A fitted model's guesses (not calculations):

ML-DFT (r2SCAN) gives Be1 Ni1 Si1 (Aea2) an atomisation energy per atom of 4.63 eV atom⁻¹.
ML-DFT (r2SCAN) gives Cu2 Se10 Zn3 (P1) an atomisation energy per atom of 2.86 eV atom⁻¹.
ML-DFT (r2SCAN) predicts that YZr2Bi (Cmcm) has an atomisation energy per atom of 4.97 eV atom⁻¹.
ML-DFT (r2SCAN) gives B1 Cu4 Ge3 Na2 (P-42m) an atomisation energy per atom of 3.58 eV atom⁻¹.
ML-DFT (r2SCAN) predicts that MnSb4S8 (P63/mmc) has an atomisation energy per atom of 3.22 eV atom⁻¹.
ML-DFT (r2SCAN) gives BaLaRh2In4 (Amm2) an atomisation energy per atom of 3.95 eV atom⁻¹.
ML-DFT (r2SCAN) predicts that Ba2 O7 P2 (P-1) has an atomisation energy per atom of 5.81 eV atom⁻¹.
ML-DFT (r2SCAN) predicts that Y3Ir2PtSn3 (P-62m) has an atomisation energy per atom of 5.68 eV atom⁻¹.
ML-DFT (r2SCAN) predicts that Al2 Fe2 Pt2 Si1 Ti1 (C2) has an atomisation energy per atom of 5.31 eV atom⁻¹.
ML-DFT (r2SCAN) gives CoRhNi (P3m1) an atomisation energy per atom of 4.89 eV atom⁻¹.
ML-DFT (r2SCAN) gives La4FeCu2Pd2Pt (P1) an atomisation energy per atom of 4.72 eV atom⁻¹.
ML-DFT (r2SCAN) gives SrTi2CdGe2C4O18 (Ama2) an atomisation energy per atom of 5.68 eV atom⁻¹.
ML-r²SCAN+rVV10 gives Cd2 Hf3 K2 Na2 S16 Zr3 (P4/n) an atomisation energy per atom of 4.99 eV atom⁻¹.
ML-DFT (r2SCAN) predicts that B10 Hf7 N2 (P-6m2) has an atomisation energy per atom of 7.38 eV atom⁻¹.
ML-DFT (r2SCAN) predicts that C1 Co2 Ru1 (Pnma) has an atomisation energy per atom of 5.55 eV atom⁻¹.
ML-DFT (r2SCAN) gives Ca2 O8 P2 Zn1 (P-1) an atomisation energy per atom of 5.51 eV atom⁻¹.